Estimated by a model fitted to DFT

compound & functional & remark & ideal work of separation [J/m2] \\
\hline
TbHg(110) with a TaB$_{2}$(10$\bar{1}$1) overlayer & ML-predicted r2SCAN+rVV10 & - & 2.5 \\
Im-3m Nb(110) on R-3 CaSnF6(11-20) & ML-predicted r2SCAN+rVV10 & this method failed a lab check: work of separation & 2.4 \\
I4/mmm In(110) on I4/m Nb21S8(100) & ML-predicted r2SCAN+rVV10 & - & 2.2 \\
Fd-3m C(110) on P-3m1 MgI2(0001) & ML-predicted r2SCAN+rVV10 & - & 0.3 \\
CuInS$_{2}$(110) with a BeF$_{2}$(10$\bar{1}$1) overlayer & ML-predicted r2SCAN+rVV10 & - & 0.5 \\
Zr$_{2}$Si(001) with a Tm(10$\bar{1}$0) overlayer & ML-predicted r2SCAN+rVV10 & - & 3.1 \\
PdHg(111) with a Cr(110) overlayer & ML-predicted r2SCAN+rVV10 & - & 3.3 \\
Immm V3B4(001) on Pm-3m YPd3(100) & ML-predicted r2SCAN+rVV10 & - & 5.2 \\
P63/mmc Ti2AlN(0001) on Cmmm BiTi8O7(010) & ML-predicted r2SCAN+rVV10 & - & 3.3 \\
YTaO$_{4}$(010) with a RbHoO$_{2}$(10$\bar{1}$4) overlayer & ML-predicted r2SCAN+rVV10 & - & 1 \\
Ni$_{3}$C(01$\bar{1}$2) with a Ta$_{5}$N$_{6}$(0001) overlayer & ML-predicted r2SCAN+rVV10 & - & 4.1 \\
AlF$_{3}$(01$\bar{1}$2) with a MoP(10$\bar{1}$0) overlayer & ML-predicted r2SCAN+rVV10 & this method failed a lab check: work of separation & 0.3 \\